Machine-learning estimates, not calculations

cubic TbHg(100)/cubic BeSe(100) interface by surrogate r2SCAN+rVV10 (remark: this method failed a lab check: work of separation) -> interface separation energy 2.33 J/m^2